Tb2Al3Si2 (C2/m) by ML-r2SCAN meta-GGA => intraband plasma frequency 4.31 eV
F-43m BAs(111)A on Fm-3m CaS(100), fit 2 by ML-r2SCAN+rVV10 (remark: this method failed a lab check) => work per unit area to separate the interface into two free surfaces 0.92 J m-2